Estimated by a model fitted to DFT

ML-estimated r2SCAN+rVV10 predicts that a TiTc (110) [Pm-3m]/YbHg (110) [Pm-3m] junction has a work of separation of 2.7 J/m².
ML-estimated r2SCAN+rVV10 gives a tantalum monoboride (010) [Cmcm]/niobium nitride (100) [Fm-3m] junction a work of separation of 5.9 J/m².